Estimates from a network trained on simulations for possibly hypothetical materials (not calculations):

| crystal | space group | case | functional | result |
|---|---|---|---|---|
| monoclinic ordered Mg0.5Cd0.5Te | Pc, no. 7 | - | ML-HSE06 with spin-orbit coupling where it matters, averaged at 300 K, over all directions | mean hole mass in HSE06 0.8 mₑ |
| rhombohedral SnSrCl6 | R-3, no. 148 | - | ML-r2SCAN+U | hole mass 6 m_e |
| rhombohedral ordered Sr1.5Ca1.5PbO4 | R3m, no. 160 | - | ML-DFT-r2SCAN | hole mass 0.9 m_e |
| cubic MgNa9K22H33 | Pm-3m, no. 221 | - | ML-DFT-r2SCAN | hole mass 2.8 m_e |
| triclinic LiGeSeS | P-1, no. 2 | - | ML-r2SCAN+rVV10 | hole mass 1.0 m_e |
| orthorhombic AlF3 | Imm2, no. 44 | - | ML-r2SCAN+rVV10 | hole mass 5 m_e |
| triclinic TaThAcBa3O9 | P1, no. 1 | - | ML-DFT-r2SCAN | hole mass 4 m_e |
| triclinic Cu2MgHf2GeO8 | P-1, no. 2 | - | ML-DFT-r2SCAN | hole mass 7 m_e |
| triclinic MnCoNaRbSe3 | P-1, no. 2 | - | an ML model of a calculation of effective masses (r2SCAN on HSE06's structure, without spin-orbit coupling) | mean hole mass 5 mₑ |
| trigonal ThAgTlCl6 | P-31c, no. 163 | - | ML-r2SCAN+rVV10 | hole mass 3.0 m_e |
| orthorhombic InZn2PN4 | Pmn2_1, no. 31 | - | ML-DFT-r2SCAN | hole mass 1.2 m_e |
| ZnCd2Si3Ag6Se12 | P1 | - | ML-r2SCAN+rVV10 | hole mass 1.2 m_e |
| rhombohedral RhYBa3O6 | R-3c, no. 167 | - | ML-DFT-r2SCAN | hole mass 5 m_e |
| trigonal InCdRbCl6 | P-31c, no. 163 | - | ML-r2SCAN+rVV10 | hole mass 13 m_e |
| Np2SBr8 | R3 | - | ML-r2SCAN+rVV10 | hole mass 15 m_e |
| monoclinic Au8Bi6Na9Cs2Fr3 | Pm, no. 6 | - | ML-r2SCAN+rVV10 | hole mass 0.7 m_e |
| monoclinic HfSn2Ge4PbO14 | C2, no. 5 | - | ML-DFT-r2SCAN | hole mass 4 m_e |
| Sr2Ta2O7 | C2/m | - | ML-DFT-r2SCAN | hole mass 2.8 m_e |
| monoclinic K4CsFrH6 | P2_1/m, no. 11 | - | ML-DFT-r2SCAN | hole mass 1.6 m_e |
| orthorhombic CdPb6TeO10 | C222_1, no. 20 | - | ML-DFT-r2SCAN | hole mass 3.2 m_e |
| orthorhombic Sn2PaNaCs2Te6 | C222_1, no. 20 | - | ML-r2SCAN+rVV10 | hole mass 0.9 m_e |
| monoclinic Fe4Ge6Pb5O25 | C2/c, no. 15 | - | ML-DFT-r2SCAN | hole mass 9 m_e |
| orthorhombic VInO3 | Imma, no. 74 | carriers: holes | ML-HSE06 with spin-orbit coupling where it matters, averaged at 300 K, over all directions | mean hole mass in HSE06 4 mₑ |
| monoclinic MoLiKCl6 | Cc, no. 9 | - | ML-r2SCAN+U+rVV10 | hole mass 8 m_e |